1. R-3m KNdS2(10-14) on F-43m GaAs(100): ML-r2SCAN+rVV10 with HSE06 band edges (remark: 4f levels left out) valence offset (film less substrate) -2.0 eV
2. orthorhombic AlGaN₂(100) [wurtzite (11-20)] deposited on trigonal SrMg₂N₂(101̄1): ML-r2SCAN+rVV10 with HSE06 band edges valence offset (film less substrate) -0.7 eV